Estimated by a model fitted to DFT

Q: What does ML-estimated r²SCAN+rVV10 give for a hexagonal Hf(0001)/orthorhombic LaInO₃(110) junction (remark: this method failed a lab check: work of separation)?
A: The W_sep is 3.64 J m⁻².

Q: What does ML-estimated r²SCAN+rVV10 give for a hexagonal PtSb(101̄0)/hexagonal Nb₂GaC(0001) junction?
A: The W_sep is 3.32 J m⁻².

Task: estimate the ML-estimated r²SCAN+rVV10 result for P63/mmc Tl(0001) on Fdd2 Y3Ge5(001).
Answer: W_sep 0.99 J m⁻²

Q: What does ML-estimated r²SCAN+rVV10 give for a tetragonal CoPt(100)/cubic Mo(110) junction?
A: The W_sep is 4.88 J m⁻².

Task: estimate the ML-estimated r²SCAN+rVV10 result for a hexagonal Ti₂GaC(0001)/tetragonal Pd₄S(110) junction.
Answer: W_sep 4.97 J m⁻²

Task: estimate the ML-estimated r²SCAN+rVV10 result for a cubic TiN(100)/cubic Cu₃Au(100) junction.
Answer: W_sep 1.93 J m⁻²

Q: What does ML-estimated r²SCAN+rVV10 give for P63/mmc Sr(0001) on C2/c LuNbO4(010) (remark: this method failed a lab check: work of separation)?
A: The W_sep is 0.93 J m⁻².

Task: estimate the ML-estimated r²SCAN+rVV10 result for a cubic NiSi₂(110)/trigonal PbSb₂O₆(112̄0) junction (remark: this method failed a lab check: work of separation).
Answer: W_sep 2.23 J m⁻²

Q: What does ML-estimated r²SCAN+rVV10 give for a rhombohedral PdCoO₂(011̄5)/rhombohedral B₁₃C₂(0001) junction?
A: The W_sep is 3.31 J m⁻².

Task: estimate the ML-estimated r²SCAN+rVV10 result for a trigonal BaMg₂Sb₂(0001)/tetragonal AgLaOS(102) junction.
Answer: W_sep 1.04 J m⁻²

Task: estimate the ML-estimated r²SCAN+rVV10 result for R32 Ni3Se2(10-11) on Im-3m W(100).
Answer: W_sep 3.37 J m⁻²

Q: What does ML-estimated r²SCAN+rVV10 give for an orthorhombic Nb₅B₆(010)/tetragonal HfO₂(001) junction (remark: this method failed a lab check: work of separation)?
A: The W_sep is 2.52 J m⁻².